Throughout this document, values are a machine-learned model's estimates of what the named functional would produce, not calculations or measurements. Some random noise has been added.

Our ML-estimated DFT-HSE06 estimate of the sequential binding energy (energy with which the preformed neutral cluster holds one further neutral interstitial) for the C3V complex in Si-I with the Hf_i defect attached is 6.13 eV.
The ML-estimated DFT-HSE06 result for the interstitial-to-cluster binding energy of the copper interstitial bound to the dopant-decorated vacancy B3V in silicon-I (remark: all defects neutral) is 2.8 eV.
ML-estimated DFT-HSE06 binding energy (positive if they attract) (between neutral defects) for the (Mn_Si–Ga_Ge) defect complex in zinc-blende Si0.5Ge0.5 (F-43m, an ordered alloy): 0.3 eV.
Next is one palladium atom in an interstitial position attached to a vacancy with four As on neighbouring lattice sites in diamond cubic elemental silicon (Fd-3m) (remark: all defects neutral), where ML-estimated DFT-HSE06 puts the interstitial-to-cluster binding energy at 1.6 eV.
Applied to Cd on Ge's site next to Cd on Ge's site in diamond-cubic Ge (Fd-3m), ML-estimated DFT-HSE06 gives the association energy (positive if bound) for neutral pair from neutral constituents as about 0.9 eV.
The capture energy (drop in energy on adding one neutral interstitial to the neutral cluster) obtained with ML-estimated DFT-HSE06 for a vacancy with two In on neighbouring lattice sites in elemental silicon (Si) with one nitrogen atom in an interstitial position attached is about 3.7 eV.
ML-estimated DFT-HSE06 pair binding energy (neutral defects, energy released on pairing) for the complex formed by a substitutional copper atom and a titanium interstitial defect in diamond-cubic Ge (Fd-3m, no. 227): about 2.2 eV.
Property: binding energy of the complex (positive if bound) for neutral defects; system: a cadmium–nitrogen defect pair (CdSi–NGe) in zinc-blende SiGe (an ordered alloy); ML-estimated DFT-HSE06 value: 1.96 eV.
As for a Re_Ge-Ti_i pair in Ge, the association energy (positive = bound) for neutral defects with ML-estimated DFT-HSE06 comes out at 2.3 eV.
Within ML-estimated DFT-HSE06, the Eb (neutral pair from neutral constituents, isolated defects minus complex) for germanium-site niobium adjacent to silicon-site silver in zinc blende Si0.5Ge0.5 (ordered alloy) comes to 1.8 eV.
